Predictions of a model fitted to DFT for real and hypothetical materials

crystal; symmetry; case; functional; remark; result
Co(0001)/La2O3(0001); -; -; ML-r2SCAN+rVV10 with HSE06 band edges; -; n-SBH 2.0 eV
GaSnSbO6; Cmmm, #65; -; ML-r2SCAN meta-GGA; -; high-frequency relative permittivity 4.1
CsSnSb (cesium tin antimonide); Pnma, #62; neutral Cs vacancy defect (v_Cs), Cs-rich; ML-r2SCAN meta-GGA; -; formation energy E_f 2.6 eV
F-43m GaAs(110)/R-3 La4Ti3O12(10-14); -; -; ML-r2SCAN+rVV10; this method failed a lab check; interface separation energy 1.0 J/m2